According to ML-r2SCAN+rVV10, amorphous Ga46In45W9 oxide (remark: a learned potential made the glass) has an energy of formation of -1.94 eV atom⁻¹.
At the ML-r2SCAN+rVV10 level, amorphous As26Ge23La41Si10 (remark: a learned potential made the glass) shows an energy of formation of -0.92 eV atom⁻¹.
At the ML-r2SCAN+rVV10 level, non-crystalline Si-N-C (6 at.% N and 6 at.% C, balance Si, 2.226 g/cc) (remark: a learned potential made the glass) shows an energy of formation of 0.20 eV atom⁻¹.
At the ML-r²SCAN level, a-Hf₀.₈₂Ni₀.₁₈ (remark: a learned potential made the glass) shows an energy of formation of -0.08 eV atom⁻¹.